compound & functional & remark & result \\
\hline
ZrCu$_{5}$/ZnO(0001) stack & ML-r²SCAN with HSE06 band edges & this method failed a lab check & electron barrier height -0.8 eV \\
CdTe/Hg0.6875Zn0.3125Te on CdTe(001) & ML-HSE06 + spin-orbit coupling & this method failed a lab check & conduction band offset of Hg$_{0.6875}$Zn$_{0.3125}$Te with respect to CdTe -0.7 eV \\